Approximate values from a learned model for materials that may not exist

Compound, Symmetry, Case, Method, Remark, Result
amorphous La19Si14.6Al5.9O48.4N12.1, -, -, ML-r²SCAN, a learned potential made the glass, ΔE_f -2.97 eV atom⁻¹
Pd2Si(10−11) (Fe2P type) covered by CoAl(110), -, -, ML-r2SCAN+rVV10, this method failed a lab check, work of separation 2.97 J m-2
Zr5NbC5, C2/m, -, ML-r²SCAN, -, electron-phonon resistivity at 300 K 32.6 uOhm cm
Al0.9375Ga0.0625As0.6875P0.3125/AlAs0.75P0.25 on GaAs(001), -, -, ML-HSE06 + spin-orbit coupling, this method failed a lab check, ΔE_c (AlAs0.75P0.25 relative to Al0.9375Ga0.0625As0.6875P0.3125) -0.01 eV
Au2Sb3, R-3m, -, ML-r²SCAN, -, average linear thermal expansion coefficient at 300 K 15.7 10⁻⁶/K
monoclinic Ba2AlTaS6, P2_1/c, -, ML-r²SCAN, without LO-TO splitting, top zone-centre optical mode 451 cm⁻¹
tetragonal Be8Cd7SrSn16P32, P-4, (101) surface, ML-r²SCAN, -, surface energy γ 0.81 J m-2
junction between Ge0.40625Si0.59375 and Ge0.5Si0.5 grown on Ge(001), -, -, ML-HSE06 + spin-orbit coupling, this method failed a lab check, ΔE_c (Si0.5Ge0.5 relative to Si0.59375Ge0.40625) 0.09 eV
triclinic LaSiBO5, P-1, "(01-1) surface, from the bulk band edges", ML-HSE, -, VBM depth below vacuum 8.07 eV
amorphous Si-P-Al-O (cation ratio Si:P:Al = 59:24:17), -, -, ML-r2SCAN with HSE06's shift, a learned potential made the glass; this method failed a lab check, predicted E_g (Tauc) 7.46 eV
orthorhombic HgBeTeSe, I2_12_12_1, (001) surface, ML-r2SCAN+rVV10, -, VBM depth below vacuum 5.49 eV
cubic PtAl, P2_13, "neutral aluminum vacancy (V_Al), Al-rich limit", ML-r²SCAN, -, energy of formation 3.11 eV
orthorhombic Ta3Ir12Ge2, C222, -, ML-r²SCAN, -, shear modulus 158 GPa
Mn5Zr2Pt, I4/mmm, (001) surface, ML-r²SCAN, -, workfunction 3.69 eV
amorphous (In0.54B0.24Bi0.22)2O3, -, -, ML-r²SCAN, a learned potential made the glass, static dielectric constant ε_0 16.7
4H-SiC(000-1)–Hf2Ga3 interface, -, -, ML-r2SCAN with HSE06 band edges, this method failed a lab check, n-type barrier height 1.34 eV
monoclinic BaAl2Ge2O8, C2/c, "rhodium replacing germanium (Rh_Ge), defect formation energy minimized over growth conditions", ML-r2SCAN with HSE06 band edges, further charges may be stable, defect formation energy E^f for a mid-gap Fermi level 2.25 eV
PbHf0.25Sn0.75O3/PbTiO3 on GdScO3(001), -, -, an ML model of a dielectric-dependent hybrid + spin-orbit coupling, this method failed a lab check, ΔE_c (PbTiO3 relative to PbHf0.25Sn0.75O3) -0.50 eV
LaPt/HfO2, -, -, ML-r²SCAN, a learned potential made the glass, work of separation with slabs frozen at the interface geometry 2.73 J m-2
RuSi(110) (caesium chloride type) covered by Ni(001), -, -, ML-r2SCAN+rVV10, this method failed a lab check, work of separation 4.39 J m-2
Lu4CaAg3, Pm-3m, -, ML-r²SCAN, -, predicted bandgap energy 0.00 eV
monoclinic Ca16RuGe7O32, Cm, -, ML-r²SCAN, -, shear modulus 50 GPa
tetragonal Al9Zn4Ga9Fe3, P-42m, -, ML-r²SCAN, -, bulk modulus 90 GPa
ZrSiS–ML ZrNCl interface, -, -, ML-r2SCAN+rVV10 with HSE06 band edges, this method failed a lab check, n-type barrier height 0.34 eV